Estimates from a network trained on simulations (not simulated directly):

- BiRhScO6 [P21/c]: ML-hybrid DFT (HSE06) estimated E_gap 1.20 eV
- amorphous silicon yttrium oxynitride (Y/(Si+Y) = 0.36, N/(N+O) = 0.27): ML-DFT (r2SCAN) (remark: a learned potential made the glass) formation energy -2.69 eV atom⁻¹
- Nb4TiC3 [Fm-3m]: ML-DFT (r2SCAN) bulk modulus 239 GPa
- TlMgVBr6 [C2], (112) surface: ML-r²SCAN+rVV10 surface energy 0.22 J/m²
- 1L-MoS2 on a Bi(0001) electrode: ML-r²SCAN+rVV10 unrelaxed work of separation W_sep 0.30 J/m²
- Sc4SiSe3 [P2/c, monoclinic], (011) slab: ML-DFT (r2SCAN) work function Φ 3.08 eV
- TaZnO3F [P-1, triclinic], substitutional europium impurity at the zinc site, at the chemical potential limit most favorable to the defect: ML-r²SCAN with HSE06 band edges (remark: further charges may be stable) defect formation energy with EF halfway between the VBM and CBM 1.01 eV
- amorphous Sn0.77In0.13Ga0.1Ox: ML-r²SCAN+rVV10 (remark: a learned potential made the glass) density 6.54 g/cm^3
- Sc4BiSb3 [I4/mmm]: ML-r²SCAN+rVV10 elastic shear modulus 41.9 GPa
- NiBe5Te6 [P42/mmc, tetragonal], nickel–beryllium anti-site defect pair, charge: 0: ML-DFT (r2SCAN) energy cost of swapping two nearby atoms 0.90 eV
- wolframite nickel(II) tungstate, nickel vacancy hopping, ion charge: 2, path: the easiest: ML-r²SCAN on a learned potential's paths Em 1.86 eV
- 1L-PdS2 on an Au(111) electrode: ML-r²SCAN+rVV10 with HSE06 band edges (remark: this method failed a lab check) Schottky barrier to the conduction band 0.59 eV
- amorphous In62As22Zn16 oxide: ML-r²SCAN+rVV10 (remark: a learned potential made the glass) density 6.18 g/cm^3
- amorphous Al61Ge26P8Si5 oxide: ML-r²SCAN with HSE06's shift (remark: a learned potential made the glass; this method failed a lab check) estimated optical band gap Eg from the Tauc plot 4.97 eV
- ScH2/AlAs(001) Schottky contact: ML-DFT (r2SCAN) specific interface energy γi 0.32 J/m²
- P63/mmc Ti2AlC(0001) on top of P21/c HfO2(11-1): ML-r²SCAN+rVV10 with HSE06 band edges (remark: this method failed a lab check) Schottky barrier to the conduction band 1.07 eV